Machine-learning estimates, not calculations

With estimated r2SCAN+rVV10, we obtain for TiN(001) on WSi2(101) (remark: this method has passed no lab check, and failed one on pairs that react) a work of interfacial separation per unit area of 1.82 J/m².
Calculations on BeTe(100) grown on HfPdSn(100) with estimated r2SCAN+rVV10 yield an interface separation energy of 1.52 J/m².
With estimated r2SCAN+rVV10, we obtain for ErSb(100) grown on NdGa2(10-11) an interface separation energy of 1.43 J/m².
Calculations on HfW2(100) grown on Mo(111) with estimated r2SCAN+rVV10 yield an interface separation energy of 5.08 J/m².
Calculations on P-3m1 SiTe2(0001) on P42/mnm MoO2(100) with estimated r2SCAN+rVV10 yield an interface separation energy of 0.45 J/m².
With estimated r2SCAN+rVV10, we obtain for Pnnm NiSb2(010) on I-42m Cu2CdSnTe4(101) (remark: this method failed a lab check: work of separation) an interface separation energy of 0.69 J/m².
With estimated r2SCAN+rVV10, we obtain for Ta2C(0001) grown on RbO(011) (remark: this method failed a lab check: work of separation) an interface separation energy of 0.47 J/m².
Calculations on NaInS2(10-11) grown on Na2Te(110) with estimated r2SCAN+rVV10 yield an interface separation energy of 0.42 J/m².
With estimated r2SCAN+rVV10, we obtain for Ni3Ge(111) grown on BaF2(110) (remark: this method failed a lab check: work of separation) an interface separation energy of 0.45 J/m².
Calculations on P-4m2 AlInP2(100) [zincblende (110)] on R-3 CaSnO3(10-14) with estimated r2SCAN+rVV10 yield an interface separation energy of 1.94 J/m².
With estimated r2SCAN+rVV10, we obtain for Fm-3m NdSb(100) on Pm-3m TiRu(111) an interface separation energy of 2.61 J/m².
Calculations on Na(110) grown on Ti3AlN(110) with estimated r2SCAN+rVV10 yield an interface separation energy of 1.11 J/m².
Calculations on CaSO4(100) grown on trigonal La2O3(01-11) with estimated r2SCAN+rVV10 yield an interface separation energy of 0.58 J/m².
Calculations on ThRh3(111) grown on AuSn(0001) with estimated r2SCAN+rVV10 yield an interface separation energy of 2.76 J/m².
Calculations on I4/mcm Hf2Si(001) on P63/mmc PtSb(10-11) with estimated r2SCAN+rVV10 yield an interface separation energy of 4.15 J/m².
With estimated r2SCAN+rVV10, we obtain for HoHg(100) grown on Sb(0001) an interface separation energy of 1.96 J/m².
With estimated r2SCAN+rVV10, we obtain for Sb(0001) on RuO2(101) (rutile structure) (remark: this method has passed no lab check, and failed one on pairs that react) a work of interfacial separation per unit area of 0.77 J/m².
Calculations on Pt(001) on BaF2(111) with estimated r2SCAN+rVV10 (remark: this method failed a lab check: a work of adhesion's change between two substrates) yield a work of interfacial separation per unit area of 0.61 J/m².
With estimated r2SCAN+rVV10, we obtain for Cu(100) grown on Mg3NF3(100) (remark: this method failed a lab check: work of separation) an interface separation energy of 1.17 J/m².
With estimated r2SCAN+rVV10, we obtain for Ga3PO7(11-20) grown on SrIn2O4(001) an interface separation energy of 2.28 J/m².
With estimated r2SCAN+rVV10, we obtain for Mo2B(101) grown on Hf3Te2(001) an interface separation energy of 1.5 J/m².
With estimated r2SCAN+rVV10, we obtain for Ca(001) on Sc-ended ScB2(0001) (remark: this method has passed no lab check, and failed one on pairs that react) a work of interfacial separation per unit area of 1.5 J/m².
With estimated r2SCAN+rVV10, we obtain for Ba3P4(010) grown on GdVO4(100) an interface separation energy of 0.8 J/m².
Calculations on Pt(110) grown on YB2(11-20) with estimated r2SCAN+rVV10 yield an interface separation energy of 5.31 J/m².